Estimated by a model fitted to DFT

Calculations on a single Be atom replacing Si as a nearest neighbour of an extra K atom between lattice sites in 4H-SiC in P63mc with ML-HSE06 (remark: shallow levels aren't counted) yield a 0/-1 charge-state transition energy above the VBM of 0.61 eV.
Calculations on Li at an interstitial site as a nearest neighbour of Sc substituting for Si in alpha-quartz SiO2 in P3221 with ML-estimated HSE06 (remark: shallow levels aren't counted) yield a transition level for +1/0 relative to the VBM of 0.57 eV.
With surrogate HSE06, we obtain for the W-on-Al substitution adjacent to Al substituting for O in sapphire (Al2O3) (remark: shallow levels aren't counted) a +1/0 ionization level above the VBM of 4.38 eV.
Calculations on the nearest-neighbour pair of P at a site normally held by N and substitutional Si on the N site in wurtzite GaN with ML-HSE06 (remark: shallow levels aren't counted) yield a +3/+2 ionization level above the VBM of 0.35 eV.
With surrogate HSE06, we obtain for Sn replacing a Hf atom beside Li on the Hf site in m-HfO2 (remark: shallow levels aren't counted) a (-1/-3) level measured from the valence band maximum of 1.8 eV.
Calculations on substitutional In on the Zr sublattice next to a Sc_Hf substitution in Hf0.5Zr0.5O2 in hafnia's polar orthorhombic form, with Hf and Zr in alternate (001) planes with surrogate HSE06 (remark: shallow levels aren't counted) yield a transition level above valence band (+1/0) of 0.49 eV.
Calculations on the 1NN complex of a vacant B site with interstitial K in bulk hexagonal BN with ML-HSE06 (remark: shallow levels aren't counted) yield a -1/-2 charge-state transition energy above the VBM of 3.9 eV.
Calculations on N on Al's site next to interstitial Cl in wurtzite AlN in P63mc with surrogate HSE06 (remark: shallow levels aren't counted) yield a +3/+2 charge-state transition energy above the VBM of 0.21 eV.